Surrogate-model predictions

Au (Fm-3m), Fe_Au-V_Au pair, fcc; surrogate r2SCAN; migration energy: 0.52 eV
α-Al2O3, Al-site Cu with an adjacent Al vacancy in charge state -4; ML-predicted r2SCAN; long-range migration barrier: 2.28 eV
Ge (Fd-3m), Ta migration by the interstitial mechanism, diamond-cubic, charge +1; estimated r2SCAN; diffusion barrier: 1.57 eV
ZrN, Cr_N–V_N pair, rock-salt; ML-predicted r2SCAN; migration barrier: 3.9 eV
4H-SiC, 0 state of vacancy-assisted In on C sites (with V_C); ML-estimated r2SCAN; migration barrier: 5.83 eV
ZrO2 (P42/nmc), Cu on the Zr site paired with a Zr vacancy in charge state -6, tetragonal; ML-HSE06; migration energy: 2.68 eV
MoS2, interstitial Cl atom with charge +1, bulk 2H; surrogate HSE06; migration barrier: 0.76 eV
Ga2O3 (C2/m), mobile interstitial Nb in charge state +5, β-phase; ML-estimated r2SCAN; rate-limiting migration barrier: 1.6 eV
bulk 2H-WSe2, Pt_i(0); estimated r2SCAN; activation energy for migration: 1.27 eV
CaF2, 0 state of vacancy-assisted Hf on Ca sites (with V_Ca), fluorite-type; ML-r2SCAN; long-range migration barrier: 3.01 eV
AlAs (F-43m), lanthanum migration by the interstitial mechanism, zinc-blende, charge +3; ML-predicted r2SCAN; migration enthalpy: 1.56 eV
Y3Al5O12 (Ia-3d), lanthanum migration by the interstitial mechanism, garnet, charge +3; estimated HSE06; hopping barrier for long-range diffusion: 1.78 eV
La2O3 (P-3m1), Ta migration by the interstitial mechanism, hexagonal, charge 0; surrogate r2SCAN; energy barrier for diffusion (excluding formation): 1.36 eV
Hf0.5Zr0.5O2 in hafnia's polar orthorhombic form, with Hf and Zr in alternate (001) planes, Ba_i carrying total charge +2; surrogate r2SCAN; energy barrier for diffusion (excluding formation): 1.86 eV
zinc-blende GaAs, +3 state of substitutional F on the As sublattice diffusing with a As vacancy; estimated HSE06; migration energy: 2.28 eV
Si (Fd-3m), Ni(i), q = +2, diamond-cubic; ML-estimated HSE06; migration barrier: 0.59 eV
HfO2, N_O-V_O pair, q = 0, polar orthorhombic; estimated HSE06; long-range migration barrier: 1.96 eV
C (Fd-3m), +2 state of interstitial W, diamond-cubic; ML-predicted r2SCAN; migration barrier: 3.06 eV
orthorhombic Si2N2O, As_int in the +3 charge state; surrogate r2SCAN; hopping barrier for long-range diffusion: 0.95 eV
GaP, Co on interstitial sites in the +2 charge state, zinc-blende; surrogate r2SCAN; migration barrier: 0.69 eV
SnO (P4/nmm), Cr migration by the interstitial mechanism, tetragonal, charge +2; surrogate r2SCAN; activation energy for migration: 0.79 eV
YF3, interstitial Ta in charge state +1, orthorhombic; ML-estimated r2SCAN; migration barrier: 1.51 eV
In2O3 (Ia-3), interstitial Se atoms in charge state +4, bixbyite; surrogate HSE06; rate-limiting migration barrier: 1.65 eV
rutile GeO2, Br in interstitial configuration, q = +1; ML-HSE06; energy barrier for diffusion (excluding formation): 0.61 eV
SiO2 (P3221), N_int [0], α-quartz; ML-predicted r2SCAN; migration barrier: 1.28 eV
C54 TiSi2, Au_Ti bound to a nearest-neighbour Ti vacancy; surrogate r2SCAN; migration barrier: 4.48 eV
zinc-blende ZnTe, Mn_i(+3); ML-estimated r2SCAN; migration barrier: 0.94 eV
hafnon, HfSiO4, Au_int in the 0 charge state; ML-HSE06; migration barrier: 0.33 eV
SiGe, ordered as zinc blende (the real alloy is random), interstitial Mn atoms in the -1 charge state; surrogate r2SCAN; migration barrier: 0.72 eV
β-Si3N4, Sb_int [+3]; ML-estimated r2SCAN; migration barrier: 0.3 eV
rutile TiO2, interstitially diffusing Fe [+4]; surrogate r2SCAN; migration barrier: 1.5 eV
ZnO, Mn substituting Zn and migrating via a Zn vacancy in the -2 charge state, wurtzite; ML-estimated r2SCAN; activation energy for migration: 1.05 eV